Crystal  Space group  Functional  Estimated energy band gap [eV]
K1 Mg4 Sb1 Se3  No. 164  ML-HSE06  1.46
Ga1 S4 Si2  No. 15  ML-GW (G0W0 from HSE06)  3.31
CsBeAsO4  C2/c  ML-PBE0  6.90
Ga1 Hg1 Mg1 Sb1 Te2  No. 31  ML-HSE06  0.90